Neural-network predictions for possibly hypothetical materials (not simulated directly).

ML-r2SCAN+rVV10 with HSE06 band edges run on orthorhombic Ru5Si3(100)/tetragonal Cu2CdSiTe4(001) (remark: this method failed a lab check) finished: ΦBn = 0.7 eV
ML-r2SCAN+rVV10 with HSE06 band edges run on cubic YB12(100)/monoclinic Li3TaO4(001) (remark: this method failed a lab check) finished: ΦBn = 1.9 eV
ML-r2SCAN+rVV10 with HSE06 band edges run on tetragonal MoSi2(110)/monoclinic Zn3Mo2O9(001) (remark: this method failed a lab check) finished: ΦBn = 1.4 eV
ML-r2SCAN+rVV10 with HSE06 band edges run on hexagonal Hf(0001)/hexagonal AlN(10-10) (remark: this method failed a lab check) finished: ΦBn = 2.4 eV
ML-r2SCAN+rVV10 with HSE06 band edges run on Pnma Nb2C(201) on Pnma YScO3(110) (remark: this method failed a lab check) finished: ΦBn = 2.3 eV
ML-r2SCAN+rVV10 with HSE06 band edges run on cubic CoAl(111)/defect chalcopyrite ZnIn2Se4(100) (remark: this method failed a lab check) finished: ΦBn = 0.6 eV
ML-r2SCAN+rVV10 with HSE06 band edges run on cubic ErSb(100)/α-Zn2SiO4(11-20) (remark: this method failed a lab check; 4f levels left out) finished: ΦBn = 1.1 eV
ML-r2SCAN+rVV10 with HSE06 band edges run on tetragonal YSi2(101)/hexagonal MoTe2(0001) (remark: this method failed a lab check) finished: ΦBn = 0.3 eV
ML-r2SCAN+rVV10 with HSE06 band edges run on C49 ZrSi2(021)/hexagonal BeO(10-10) (remark: this method failed a lab check) finished: ΦBn = 5.0 eV
ML-r2SCAN+rVV10 with HSE06 band edges run on body-centered tetragonal In(101)/scheelite-type SrZnF4(001) (remark: this method failed a lab check) finished: ΦBn = 1.3 eV
ML-r2SCAN+rVV10 with HSE06 band edges run on hexagonal Tb(0001)/grossite CaAl4O7(100) (remark: this method failed a lab check; 4f levels left out) finished: ΦBn = 0.8 eV
ML-r2SCAN+rVV10 with HSE06 band edges run on cementite-type Cr3C(001)/hexagonal K3As(0001) (remark: this method failed a lab check) finished: ΦBn = -0.4 eV
ML-r2SCAN+rVV10 with HSE06 band edges run on tetragonal Ta2Ni(101)/trigonal Te(10-10) (remark: this method failed a lab check) finished: ΦBn = 0.4 eV
ML-r2SCAN+rVV10 with HSE06 band edges run on hexagonal MoN(11-20)/thortveitite-type Lu2Si2O7(110) (remark: this method failed a lab check) finished: ΦBn = 2.1 eV
ML-r2SCAN+rVV10 with HSE06 band edges run on Fm-3m Co2FeAl(111) on F-43m BAs(110) (remark: this method failed a lab check) finished: ΦBn = 1.3 eV
ML-r2SCAN+rVV10 with HSE06 band edges run on Fm-3m TiN(100) on Fd-3m La2Zr2O7(110) (remark: this method failed a lab check) finished: ΦBn = 1.3 eV
ML-r2SCAN+rVV10 with HSE06 band edges run on P63/mcm Ti5Si3(0001) on R-3m NaInS2(10-14) (remark: this method failed a lab check) finished: ΦBn = 0.2 eV
ML-r2SCAN+rVV10 with HSE06 band edges run on TaN(10-10) [P-62m]/rhombohedral In5Cl9(10-11) (remark: this method failed a lab check) finished: ΦBn = 0.8 eV
ML-r2SCAN+rVV10 with HSE06 band edges run on pyrochlore Bi2Ru2O7(111)/cubic ZnS(100) (remark: this method failed a lab check) finished: ΦBn = 1.8 eV
ML-r2SCAN+rVV10 with HSE06 band edges run on cubic HfB12(110)/orthorhombic FeP2(010) (remark: this method failed a lab check) finished: ΦBn = 0.3 eV
ML-r2SCAN+rVV10 with HSE06 band edges run on C49 ZrSi2(010)/hexagonal BN(0001) (remark: this method failed a lab check) finished: ΦBn = 1.6 eV
ML-r2SCAN+rVV10 with HSE06 band edges run on cubic Nb3Pt(110)/tetragonal Si3Ge(112) [diamond structure (110)] (remark: this method failed a lab check) finished: ΦBn = 0.4 eV
ML-r2SCAN+rVV10 with HSE06 band edges run on Pm-3m PrB6(111) on R-3m Ba3Nb2O8(0001), fit 2 (remark: this method failed a lab check; 4f levels left out) finished: ΦBn = 2.0 eV
ML-r2SCAN+rVV10 with HSE06 band edges run on Pm-3m TaIr3(100) on P4/nmm SnO(001) (remark: this method failed a lab check) finished: ΦBn = 0.0 eV